compound  symmetry  case  theory  remark  result
NiOF3  P-1  -  ML-hybrid DFT (HSE06)  -  estimated band gap 2.05 eV
amorphous Si0.8La0.2O1.16N0.5 on InGaAs2  -  -  ML-r²SCAN with hybrid band edges  a learned potential made the glass; this method failed a lab check  electron barrier 3.58 eV
amorphous indium-bismuth-arsenic-tellurium (48 at.% In, 18 at.% Bi, 28 at.% As and 6 at.% Te)  -  -  ML-r²SCAN+rVV10  a learned potential made the glass  Young's modulus 40.7 GPa
HoIn(PO4)2  I-4  at 300 K  ML-DFT (r2SCAN)  -  isotopically pure lattice thermal conductivity 3.5 W/(m K)
amorphous Si17.4Al17.4Hf1.4O63.8  -  -  ML-r²SCAN with HSE06's shift  a learned potential made the glass; this method failed a lab check  estimated Tauc gap 6.31 eV
Mg3Zr2W2SO12  P-1  Sc-for-Zr substitution  ML-hybrid DFT (HSE06)  further charges may be stable  transition level above valence band (+1/0) 0.61 eV
I4/mcm TiSb2(112) on top of P6_3/mmc MoS2(0001)  -  -  ML-r²SCAN+rVV10  this method failed a lab check  work of separation 0.39 J/m²
CsTl2AgBr4  Cmcm  -  ML-r²SCAN+rVV10  -  hole mass 1.14 m_e